Surrogate-model predictions

When PaSe3 (space group P2_1/m) is calculated with ML-r2SCAN+rVV10, the N(EF) is 0.285 per eV per atom.